* Fd-3m Ge(110) on R-3m KPrTe2(10-14), fit 2: ML-r2SCAN+rVV10 minimum distance across the interface d_min 2.7 angstrom
* C4H16F2CuZr4O8 [P-1, No. 2]: ML-r2SCAN+rVV10 energy separation to the next conduction band of the same spin 0.8 eV